Machine-learning estimates, not calculations

ML-estimated HSE06 predicts that a boron–chlorine defect pair (B<sub>Ga</sub>–Cl<sub>i</sub>) in zinc-blende GaAs (F-43m) has a complex binding energy for (B<sub>Ga</sub>–Cl<sub>i</sub>)<sup>•</sup> formed from B<sub>Ga</sub><sup>×</sup> + Cl<sub>i</sub><sup>•</sup> (positive = bound) of 0.42 eV. ML-estimated HSE06 predicts that the complex formed by an interstitial oxygen atom and an interstitial vanadium atom in Si-I has a complex binding energy for (O<sub>i</sub>–vanadium<sub>i</sub>)<sup>×</sup> formed from O<sub>i</sub><sup>×</sup> + vanadium<sub>i</sub><sup>×</sup> (positive = bound) of 0.66 eV. ML-HSE06 predicts that a silicon–nickel defect pair (Si<sub>In</sub>–Ni<sub>i</sub>) in bixbyite In<sub>2</sub>O<sub>3</sub> has a complex binding energy for Fermi energy at the conduction band edge (positive = bound) of 0.65 eV. ML-HSE06 gives a sodium–fluorine defect pair (Na<sub>Ga</sub>–F<sub>i</sub>) in α-GaN a complex binding energy for (Na<sub>Ga</sub>–F<sub>i</sub>)′′′ formed from Na<sub>Ga</sub>′′ + F<sub>i</sub>′ (positive = bound) of -0.28 eV. surrogate HSE06 predicts that Fe on Al's site next to Sr on Al's site in wurtzite AlN (P63mc) (remark: shallow levels aren't counted) has an E(2-/-) - E<sub>VBM</sub> of 3.98 eV. estimated r²SCAN predicts that As migration by the interstitial mechanism in SiO2 (P3221) (α-quartz, charge +3) has a migration barrier of 0.57 eV. estimated HSE06 gives a phosphorus–yttrium defect pair (P<sub>Hf</sub>–Y<sub>Hf</sub>) in baddeleyite-type HfO<sub>2</sub> (remark: shallow levels aren't counted) an E(4-/2-) - E<sub>VBM</sub> of 5.29 eV. ML-predicted HSE06 predicts that Pd on C's site next to interstitial C in 4H-SiC (P63mc) (remark: shallow levels aren't counted) has an E(0/+) - E<sub>VBM</sub> of 1.41 eV. estimated HSE06 predicts that a hydrogen–nickel defect pair (H<sub>i</sub>–Ni<sub>i</sub>) in theta-Al<sub>2</sub>O<sub>3</sub> (C2/m) has a complex binding energy for Fermi energy at the conduction band edge (positive = bound) of 0.4 eV. ML-estimated HSE06 gives Si on Hf's site next to interstitial Li in HfZrO4 (Pc) (an ordered alloy) a complex binding energy for neutral pair from neutral constituents (positive = bound) of 1.27 eV. ML-estimated HSE06 gives a fluorine–hydrogen defect pair (F<sub>i</sub>–H<sub>i</sub>) in cubic diamond (C) a complex binding energy for neutral pair from neutral constituents (positive = bound) of 4.17 eV. ML-predicted HSE06 predicts that a copper–gallium defect pair (Cu<sub>Cd</sub>–Ga<sub>Cd</sub>) in zinc-blende CdTe has a complex binding energy for Fermi energy at mid-gap (positive = bound) of 0.33 eV. ML-estimated HSE06 predicts that a molybdenum–nitrogen defect pair (Mo<sub>Zr</sub>–N<sub>O</sub>) in monoclinic ZrO<sub>2</sub> (P2<sub>1</sub>/c) (remark: shallow levels aren't counted) has an E(+/4+) - E<sub>VBM</sub> of 1.21 eV. estimated HSE06 gives a phosphorus–nitrogen defect pair (P<sub>O</sub>–N<sub>i</sub>) in wurtzite ZnO (P6<sub>3</sub>mc) a complex binding energy for (P<sub>O</sub>–N<sub>i</sub>)<sup>×</sup> formed from P<sub>O</sub><sup>×</sup> + N<sub>i</sub><sup>×</sup> (positive = bound) of 1.36 eV. surrogate HSE06 gives an arsenic–cobalt defect pair (As<sub>Ge</sub>–Co<sub>i</sub>) in diamond-cubic Ge a complex binding energy for neutral pair from neutral constituents (positive = bound) of -0.08 eV. surrogate HSE06 gives a titanium–zirconium defect pair (Ti<sub>Si</sub>–Zr<sub>Si</sub>) in β-Si<sub>3</sub>N<sub>4</sub> a complex binding energy for (Ti<sub>Si</sub>–Zr<sub>Si</sub>)′′ formed from Ti<sub>Si</sub>′ + Zr<sub>Si</sub>′ (positive = bound) of -0.01 eV.